Machine-learning estimates, not calculations

With ML-r²SCAN, we obtain for migration of the S<sub>Si</sub>–V<sub>Si</sub> pair in 4H-carborundum (1- charge state) a migration barrier of 4.8 eV.

Calculations on interstitial Be next to interstitial Cu in wurtzite GaN (P63mc) with surrogate HSE06 yield an association energy (Fermi energy at the valence band edge, positive if bound) of -1.23 eV.

Calculations on a Mo-on-Ga substitution next to Cr in an interstitial position in beta-gallia with estimated HSE06 (remark: shallow levels aren't counted) yield an E<sub>c</sub> − ε(+3/+2) of 1.99 eV.

With ML-predicted HSE06, we obtain for an As-on-Hf substitution next to a Li-on-Hf substitution in monoclinic hafnium dioxide (P2<sub>1</sub>/c, monoclinic) an association energy (Fermi level at the host's own trapped hole's level, positive if bound) of 0.17 eV.